## monoclinic Ti3Sn5Se12 (space group Pm, #6)
ML-r2SCAN+rVV10 results
B/G: 1.74

## rhombohedral Sc4Bi3Se (space group R-3m, #166)
ML-r2SCAN results
√⟨v_F²⟩: 4.81 ×10⁵ m/s